Output of a DFT surrogate for materials that may not exist (not calculations)

With ML-r2SCAN, we obtain for Be2Cu3BS5 (space group Pmc21) a m_e* of 0.74 m₀.
With ML-r2SCAN+rVV10, we obtain for C2H4ONF (space group Fm-3) a m_e* of 2.47 m₀.
With ML-r2SCAN+rVV10, we obtain for RbBiCuBr6 (space group C2) a m_e* of 15.2 m₀.
With ML-r2SCAN, we obtain for CdSnAsP (space group Cc) a m_e* of 0.052 m₀.
Calculations on zinc zirconate (space group R-3) (carriers: electrons) with ML-HSE06 with spin-orbit coupling where it matters, over all directions yield a m_e* of 1.04 m₀.
With ML-r2SCAN+rVV10, we obtain for Pb3CdI8 (space group P3m1) a m_e* of 0.54 m₀.
With ML-r2SCAN+rVV10, we obtain for Cs2Y2NbI6Cl6 (space group I4/mmm) a m_e* of 4.8 m₀.
Calculations on Cs3Dy2YTe6 (space group P42mc) with ML-r2SCAN+rVV10 yield a m_e* of 0.47 m₀.
Calculations on Mg3Nb2O8 (space group Cmce) with ML-r2SCAN yield a m_e* of 4.1 m₀.
With ML-r2SCAN+rVV10, we obtain for Cs6MgCl8 (space group Fm-3m) a m_e* of 0.46 m₀.
With ML-r2SCAN+rVV10, we obtain for Na4MnBi2 (space group C2221) a m_e* of 0.195 m₀.
With ML-r2SCAN, we obtain for diniobium pentoxide (space group P21) a m_e* of 1.60 m₀.
Calculations on ordered GeSe0.25S0.75 (space group Pmn21) with ML-r2SCAN+rVV10 yield a m_e* of 0.39 m₀.
Calculations on strontium monouranate (space group P21/c) with ML-r2SCAN yield a m_e* of 19.1 m₀.
With ML-r2SCAN, we obtain for La2TiVN5 (space group Cmc21) a m_e* of 0.84 m₀.
With ML-r2SCAN, we obtain for Sr3Ca2Al2O10 (space group R3) a m_e* of 1.53 m₀.
With ML-r2SCAN, we obtain for Ca3ThF10 (space group Cmcm) a m_e* of 7.6 m₀.
Calculations on Ra3V4O13 (space group C2/c) with ML-r2SCAN yield a m_e* of 16.0 m₀.
With ML-r2SCAN, we obtain for Zn2InAsN4 (space group Pc) a m_e* of 0.176 m₀.
With ML-r2SCAN+rVV10, we obtain for CsGe2Br9 (space group P2/c) a m_e* of 0.87 m₀.
Calculations on KCeMnWO6 (space group R3m) with ML-r2SCAN+U yield a m_e* of 6.0 m₀.
With ML-r2SCAN, without spin-orbit coupling, over all directions, we obtain for Pa3Ga2Ag3GeO14 (space group Pm-3m) a m_e* of 3.0 m₀.
Calculations on NaLaTe2 (space group R-3m) with ML-r2SCAN+rVV10 yield a m_e* of 0.52 m₀.
With ML-r2SCAN+rVV10, we obtain for Rb2KAlP2 (space group Ibam) a m_e* of 0.256 m₀.